* AlMgAsTe (R3m): ML-r2SCAN+rVV10 vibrational free energy (298 K) -15 meV/atom